# A fitted model's guesses for possibly hypothetical materials

LiTcO6 (P1, #1) was studied in ML-r2SCAN+rVV10, where its modulus of rigidity (G) equals 12.9 GPa.

Within ML-r2SCAN, Os6GaAs (P-6m2, #187) is found to have a modulus of rigidity (G) of 120 GPa.

Within ML-r2SCAN, Ga4Hf3O12 (P-1, #2) is found to have a modulus of rigidity (G) of 80 GPa.

Ti4AlZnIn2Si6Pt3 (Fddd, #70) was studied in ML-r2SCAN, where its modulus of rigidity (G) equals 69 GPa.

Within ML-r2SCAN+rVV10, Na2YAcS4 (P2/m, #10) is found to have a modulus of rigidity (G) of 28.4 GPa.

Within ML-r2SCAN, YAgCu4 (F-43m, #216) is found to have a modulus of rigidity (G) of 42.2 GPa.

Within ML-r2SCAN, Sc5Ag3Pb5Au2 (R-3, #148) is found to have a modulus of rigidity (G) of 33.0 GPa.

Within ML-r2SCAN, Ba30Ta12Cu3O11 (C2/m, #12) is found to have a modulus of rigidity (G) of 10.9 GPa.

Mn2TaGa (Pm-3m, #221) was studied in ML-r2SCAN, where its modulus of rigidity (G) equals 71 GPa.

Within ML-r2SCAN, AcScUO6 (P-31c) is found to have a modulus of rigidity (G) of 46.6 GPa.

Within ML-r2SCAN, NaClO4 (sodium perchlorate) (Cmcm, #63) is found to have a modulus of rigidity (G) of 13.8 GPa.

Within ML-PBEsol, Mg5B2 (Cmmm) is found to have a modulus of rigidity (G) of 36.5 GPa.

Within ML-PBEsol, AlRuSi (P-62m, #189) is found to have a modulus of rigidity (G) of 87 GPa.

Within ML-r2SCAN, Re3As7 (Im-3m, #229) is found to have a modulus of rigidity (G) of 93 GPa.

BaSc8Pd10 (I4/m, #87) was studied in ML-r2SCAN, where its modulus of rigidity (G) equals 27.6 GPa.

Within ML-r2SCAN, Cu7Se4 (P-43m, #215) is found to have a modulus of rigidity (G) of 17.8 GPa.